Pt4TiZr2As4 in Pm | ML-DFT (r2SCAN) | cohesion energy: 5.46 eV per atom
RbTe2IrSe6 in P6_3/mcm | ML-r2SCAN+rVV10 | cohesion energy: 3.25 eV per atom
Cs4Zn2GeSiSe8 in Cc | ML-r2SCAN+rVV10 | cohesion energy: 3.34 eV per atom
RhPd3Sn3In2Al in P-4m2 | ML-DFT (r2SCAN) | cohesion energy: 4.07 eV per atom
Pt6Mg5Sb in Immm | ML-DFT (r2SCAN) | cohesion energy: 4.56 eV per atom
U3Pu3LaSrS12 in I-4m2 | ML-DFT (r2SCAN) | cohesion energy: 5.49 eV per atom
PdZrO4 in I41md | ML-DFT (r2SCAN) | cohesion energy: 5.51 eV per atom
SnScS in P4/nmm | ML-DFT (r2SCAN) | cohesion energy: 4.72 eV per atom
Mn3TeO6 (manganese orthotellurate) in R-3 | ML-DFT (r2SCAN) | cohesion energy: 4.56 eV per atom
PdGaAl2Mg3La in P6_3mc | ML-DFT (r2SCAN) | cohesion energy: 3.37 eV per atom
Y6In21Ni21Ir19 in Fm-3m | ML-r2SCAN+rVV10 | cohesion energy: 5.19 eV per atom
La2CuSc4 in P-4m2 | ML-DFT (r2SCAN) | cohesion energy: 3.98 eV per atom